Machine-learning estimates, not calculations

LiF (100) covered by InGaP2 (001) [zincblende (100)]
functional: ML-r2SCAN+rVV10
interface separation energy: 0.37 J m⁻²

Fm-3m Rh2P(111) on I4/mcm TiSb2(101)
functional: ML-r2SCAN+rVV10
interface separation energy: 2.26 J m⁻²

I4/mmm Pa(110) on Fm-3m YB12(111)
functional: ML-r2SCAN+rVV10
interface separation energy: 6.41 J m⁻²

CuAlTe2 (110) covered by In (110)
functional: ML-r2SCAN+rVV10
remark: this method failed a lab check: work of separation
interface separation energy: 0.65 J m⁻²

P63/mmc PdTe(10-10) on P21/c Ca3WO6(010)
functional: ML-r2SCAN+rVV10
remark: this method failed a lab check: work of separation
interface separation energy: 0.62 J m⁻²

Fm-3m Pt(111) on I4/mcm W5Si3(101)
functional: ML-r2SCAN+rVV10
interface separation energy: 4.77 J m⁻²

NdRhO3 (100) covered by RuO2 (100)
functional: ML-r2SCAN+rVV10
remark: this method failed a lab check: work of separation
interface separation energy: 2.58 J m⁻²

interface between NiAl (110) and brookite-structured TiO2 (001)
functional: ML-r2SCAN+rVV10
remark: this method failed a lab check: a work of adhesion's change between two substrates
work of interfacial separation per unit area: 1.29 J m⁻²

MgAl2C2 (0001) covered by hexagonal NbN (10-10)
functional: ML-r2SCAN+rVV10
remark: this method failed a lab check: work of separation
interface separation energy: 1.82 J m⁻²

interface between Ag (001) and PbWO4 (101)
functional: ML-r2SCAN+rVV10
remark: this method failed a lab check: a work of adhesion's change between two substrates
work of interfacial separation per unit area: 0.6 J m⁻²

I-42d CuGaSe2(101) on Fm-3m Rb2Te(110)
functional: ML-r2SCAN+rVV10
interface separation energy: 0.55 J m⁻²

RbLaO2 (10-14) covered by HfB2 (11-20)
functional: ML-r2SCAN+rVV10
remark: this method failed a lab check: work of separation
interface separation energy: 1.25 J m⁻²